Pt3Zn4 (10-11) (space group No. 152)
functional: ML-r²SCAN
work function: 4.54 eV

Ce3Pd2Ge2N3 (space group I4/mmm)
functional: ML-r²SCAN
estimated band gap: 0.00 eV